Properties predicted by machine learning for real and hypothetical materials:

[ML-r2SCAN+rVV10] Zn3AsSe4Br [P63mc]: vibrational free energy (100 K) = 19.0 meV/atom
[ML-DFT-r2SCAN] monoclinic Cl7 K2 O5 Ta3 [C2/c]: vibrational free energy (100 K) = 39.0 meV/atom
[ML-DFT-r2SCAN] ScAsO4 [P21/c]: vibrational free energy (100 K) = 75.4 meV/atom
[ML-r2SCAN+rVV10] orthorhombic Ge1 Mg1 Se3 [Cmce]: vibrational free energy (100 K) = 24.9 meV/atom
[ML-r2SCAN+U] monoclinic As1 Ca1 Cr1 O5 [C2/c]: vibrational free energy (100 K) = 72.8 meV/atom
[ML-DFT-r2SCAN] tetragonal In1 Ni3 [I4/mmm]: vibrational free energy (100 K) = 29.0 meV/atom
[ML-DFT-r2SCAN] orthorhombic O1 Pb1 Rb1 [Pnn2]: vibrational free energy (100 K) = 19.3 meV/atom
[ML-DFT-r2SCAN] trigonal Al1 C6 N2 Zr10 [P312]: vibrational free energy (100 K) = 61.8 meV/atom
[ML-DFT-r2SCAN] CdCu6Si3Ni2O12 [Cm]: vibrational free energy (100 K) = 67.7 meV/atom
[ML-DFT-r2SCAN] monoclinic In1 O6 Sc1 Te1 [C2]: vibrational free energy (100 K) = 70.5 meV/atom
[ML-DFT-r2SCAN] natroxalate (disodium oxalate): vibrational free energy (100 K) = 97.6 meV/atom
[ML-r2SCAN+rVV10] rhombohedral La1 S3 Sb1 [R3m]: vibrational free energy (100 K) = 23.8 meV/atom
[ML-r2SCAN+rVV10] orthorhombic lead sesquioxide (Pb2O3) [Cmcm]: vibrational free energy (100 K) = 41.5 meV/atom
[ML-r2SCAN+rVV10] monoclinic Al1 Cu1 H1 O5 S1 [P2_1/m]: vibrational free energy (100 K) = 113.4 meV/atom
[ML-r2SCAN+rVV10] tetragonal ordered ScAl0.25Ga0.75Ag2Se4 [I-4]: vibrational free energy (100 K) = 18.0 meV/atom
[ML-DFT-r2SCAN] KY2CuSe4 [Cmcm]: vibrational free energy (100 K) = 19.1 meV/atom
[ML-DFT-r2SCAN] trigonal As2 Ca1 Zn2 [P-3m1]: vibrational free energy (100 K) = 23.2 meV/atom
[ML-DFT-r2SCAN] orthorhombic Au1 O4 Ta1 [Cmmm]: vibrational free energy (100 K) = 64.2 meV/atom
[ML-DFT-r2SCAN] triclinic Cr1 Cu1 O3 S1 Sr2 [P-1]: vibrational free energy (100 K) = 46.1 meV/atom
[ML-r2SCAN+rVV10] monoclinic As3 La1 [C2/m]: vibrational free energy (100 K) = 20.7 meV/atom
[ML-r2SCAN+U] orthorhombic Be3 Hf2 O12 [Pbcn]: vibrational free energy (100 K) = 85.0 meV/atom
[ML-DFT-r2SCAN] orthorhombic P2 Sr4 Te1 [Cmcm]: vibrational free energy (100 K) = 17.1 meV/atom
[ML-DFT-r2SCAN] rhombohedral Cl1 Lu1 Se1 [R-3m]: vibrational free energy (100 K) = 20.1 meV/atom
[ML-DFT-r2SCAN] orthorhombic Ga1 Ge1 Ti1 [Cmcm]: vibrational free energy (100 K) = 30.4 meV/atom